Estimates for ideal, clean interfaces

Task: estimate the estimated r²SCAN+rVV10 result for a film of TaRu(110) [P4/mmm] on Ti2AlC(0001) [P6_3/mmc].
Answer: interfacial work of separation 5.12 J m-2